Estimates from a network trained on simulations for materials that may not exist (not calculations):

Compound	Space group	Case	Theory	Remark	Result
CaSnF₆	R3̄	P dopant on a Sn site	ML-r²SCAN with HSE06 band edges	further charges may be stable	(0/-) thermodynamic transition level above the valence band edge 6.68 eV
Ba3Sr3Nb4Zn2S18	Pmmn	Mo on Nb's site	ML-r²SCAN with HSE06 band edges	further charges may be stable	(+/0) thermodynamic transition level above the valence band edge 1.52 eV